Machine-learning estimates, not calculations

crystal & method & remark & work of separation [J m⁻²] \\
\hline
tetragonal CuMnAs(100)/cubic ScAuSn(100) interface & surrogate r2SCAN+rVV10 & this method failed a lab check: work of separation & 1.71 \\
hexagonal LaZn$_5$(10$\bar{1}$0)/hexagonal beryllium(10$\bar{1}$1) interface & surrogate r2SCAN+rVV10 & - & 2.43 \\
rhombohedral KHoS$_2$(0001)/indium monoselenide (0001) (P6$_3$/mmc) interface & surrogate r2SCAN+rVV10 & - & 0.23 \\
P-3m1 SiTe2(10-10) on Pm-3m SrTiO3(110) & surrogate r2SCAN+rVV10 & this method failed a lab check: work of separation & 0.26 \\